Estimates for ideal, clean interfaces

[surrogate r2SCAN+rVV10] ScPd3 (110) (Pm-3m) deposited on Zr3Te (100) (I-4): work of separation = 3.6 J/m²